Estimates, from a fitted model

For each compound: ML-estimated formation enthalpy per atom [eV/atom]; ML-estimated bulk modulus [GPa]; ML-estimated thermal conductivity [W/(cm K)]; ML-estimated melting point T_m [K]; ML-estimated Youngs modulus [GPa]
Ba2CoH6S6: -0.90, 26.7, 0.0132, 896, 36
AsCo3: -0.14, 154, 0.081, 1270, 160
TaAsO5: -2.26, 67, 0.059, 1613, 120
rhombohedral Ag7Gd10 (R-3m, No. 166): -0.26, 49.2, 0.072, 1144, 46
Ag3LuS3: -0.87, 63, 0.00488, 1270, 54
orthorhombic C2Co3 (Pnma, No. 62): 0.12, 249, 0.118, 1391, 250
Ag2Pd10Si21: -0.30, 132, 0.150, 1165, 130
Hf2Ir17: -0.39, 325, 0.58, 2775, 490
Cl18DyP3: -1.12, 9.4, 0.0088, 363, 13
Au2O9Yb4: -2.57, 146, 0.0337, 2013, 150
AlCo3: -0.25, 170, 0.459, 1536, 170
LiZn2: -0.19, 52, 0.76, 827, 74
Sr11Fe3Se6S8: -1.97, 53, 0.0157, 1705, 69
Na2Tb: 0.09, 13.0, 0.231, 634, 13
Cs2GdAgCl6: -2.17, 26.1, 0.0052, 955, 27
Hf3Hg7 (I-43m): -0.18, 103, 0.128, 1206, 100
YGe2: -0.66, 76, 0.143, 1400, 90
Ga2GeO4: -1.99, 64, 0.0325, 1319, 80
Ba2Mo2O11Ta2: -2.83, 113, 0.0279, 1801, 150
Sb0.05Bi0.95I3: -0.38, 11.6, 0.00429, 656, 19
Ga6GdMn6: -0.30, 102, 0.106, 1356, 160
Fe2O10STa2: -2.27, 101, 0.0232, 1488, 120
GdRu: -0.30, 104, 0.304, 1698, 100
N6Zn2: 0.43, 28.5, 0.0287, 569, 39
Sb6CuS8I4: -0.31, 23.8, 0.0079, 706, 31
BrCl6Rb2Tb: -2.08, 12.5, 0.0066, 768, 16
Cl6KLuRb2: -2.45, 18.5, 0.0107, 1103, 24
Br4Zr: -1.58, 10.6, 0.0093, 593, 16
Ba2O: -1.90, 15.9, 0.054, 1210, 16
O8PdSe2: -0.58, 28.1, 0.062, 667, 52
NH4Er(SO4)2: -1.65, 42.6, 0.0128, 718, 48
AgErF4: -3.26, 87, 0.0140, 1119, 72